Approximate values from a learned model for possibly hypothetical materials (not first-principles results).

We ran ML-r²SCAN on tetragonal GaIn4Zn3Sr2 (space group #115) and found that its real relative permittivity (n² − k²) at 633 nm is -3.2.
When monoclinic Y12Ga3P5Au2S12 (space group #10) is calculated with ML-r2SCAN+rVV10, the real relative permittivity (n² − k²) at 633 nm is 5.1.
We ran ML-r²SCAN on tetragonal WFe3V12Mn2Zr9 (space group #123) and found that its real relative permittivity (n² − k²) at 633 nm is -0.9.
We ran ML-r2SCAN+rVV10 on Sc8GeP3Se3 (space group R-3m) and found that its real relative permittivity (n² − k²) at 633 nm is 5.4.
When Sc6Ti3Nb2PdAu4 (space group C2) is calculated with ML-r²SCAN, the real relative permittivity (n² − k²) at 633 nm is -3.5.
We ran ML-r2SCAN+rVV10 on CaNiY2 (space group P4/nmm) and found that its real relative permittivity (n² − k²) at 633 nm is -5.6.
We ran ML-r²SCAN on monoclinic Au4CuSc (space group #12) and found that its real relative permittivity (n² − k²) at 633 nm is -2.0.
We ran ML-r²SCAN on tetragonal Ga2IrCaSi (space group #107) and found that its real relative permittivity (n² − k²) at 633 nm is -4.8.
When tetragonal Pt4Fe2GaInZn4 (space group #123) is calculated with ML-r²SCAN, the real relative permittivity (n² − k²) at 633 nm is -6.1.
We ran ML-r2SCAN+rVV10 on Y4P2N (space group I4/mmm) and found that its real relative permittivity (n² − k²) at 633 nm is 0.8.
We ran ML-r²SCAN on cubic PtMoB3 (space group #229) and found that its real relative permittivity (n² − k²) at 633 nm is -0.4.
When orthorhombic Zn4RhGe2 (space group #65) is calculated with ML-r²SCAN, the real relative permittivity (n² − k²) at 633 nm is 2.1.
When tetragonal GaSbPd2 (space group #123) is calculated with ML-r²SCAN, the real relative permittivity (n² − k²) at 633 nm is -11.3.
We ran ML-r²SCAN on Sc9Mn6Ga3Pd6Rh10 (space group R-3m) and found that its real relative permittivity (n² − k²) at 633 nm is -0.4.
When orthorhombic Ga2RhNiSr2 (space group #72) is calculated with ML-r2SCAN+rVV10, the real relative permittivity (n² − k²) at 633 nm is -3.8.
When Ru5Ga4Al (space group P4/mmm) is calculated with ML-r²SCAN, the real relative permittivity (n² − k²) at 633 nm is -0.6.
We ran ML-r²SCAN on monoclinic PbCu4GaZn3Tm2 (space group #11) and found that its real relative permittivity (n² − k²) at 633 nm is -6.7.
We ran ML-r²SCAN on monoclinic RhPdNi2In (space group #15) and found that its real relative permittivity (n² − k²) at 633 nm is -9.5.
We ran ML-r²SCAN on ThTa8Ge2C4S (space group P4/nmm) and found that its real relative permittivity (n² − k²) at 633 nm is 0.0.
When PtSr2Sn (space group Pmm2) is calculated with ML-r²SCAN, the real relative permittivity (n² − k²) at 633 nm is 0.5.
We ran ML-r²SCAN on rhombohedral InMg3Y4 (space group #166) and found that its real relative permittivity (n² − k²) at 633 nm is -1.2.
We ran ML-r²SCAN on Y3Ge2P (space group Immm) and found that its real relative permittivity (n² − k²) at 633 nm is 4.2.
When BAuZn2Ir (space group I4mm) is calculated with ML-r²SCAN, the real relative permittivity (n² − k²) at 633 nm is 1.6.
We ran ML-r²SCAN on orthorhombic Au2GdSi2 (space group #71) and found that its real relative permittivity (n² − k²) at 633 nm is 4.2.
When orthorhombic InCo3Pd (space group #62) is calculated with ML-r²SCAN, the real relative permittivity (n² − k²) at 633 nm is -8.4.
When orthorhombic Ru6Zr3Mg7Y (space group #63) is calculated with ML-r²SCAN, the real relative permittivity (n² − k²) at 633 nm is -0.9.
We ran ML-r2SCAN+rVV10 on rhombohedral Ni2S3 (space group #166) and found that its real relative permittivity (n² − k²) at 633 nm is -2.2.
We ran ML-r²SCAN on tetragonal Al3Pd4Cr (space group #123) and found that its real relative permittivity (n² − k²) at 633 nm is -6.9.
We ran ML-r²SCAN on Sc5Zr2N9 (space group P4/mmm) and found that its real relative permittivity (n² − k²) at 633 nm is 4.1.
We ran ML-r²SCAN on tetragonal SnZn2Ca2 (space group #127) and found that its real relative permittivity (n² − k²) at 633 nm is -9.2.
We ran ML-r²SCAN on orthorhombic BePtSi (space group #62) and found that its real relative permittivity (n² − k²) at 633 nm is 1.5.
We ran ML-r²SCAN on monoclinic Al3Cu2Sr (space group #12) and found that its real relative permittivity (n² − k²) at 633 nm is -6.1.